According to ML-DFT (r2SCAN), a neutral O vacancy in Ag3PO4 (Pmn21) (O-rich) has a formation energy E_f of 3.05 eV. According to ML-DFT (r2SCAN), the (201) surface of Lu2Ag2Sn (P4/mbm) has an electron work function of 3.79 eV. According to ML-DFT (r2SCAN), the (113) surface plane of tetragonal ordered Ni₃Ga₀.₇₅Al₀.₂₅ (P4/mmm) has a surface energy σ of 2.05 J m-2. According to ML-r²SCAN+rVV10, hexagonal MgTe(101̄0)/B3 BeTe(110) (remark: this method failed a lab check) has a work of separation (WoS) of 0.27 J m-2.